orthorhombic nickelic oxide (space group Cmcm) / ML-r²SCAN+U and HSE06 / optical reflectivity at photon energies below Eg 0.243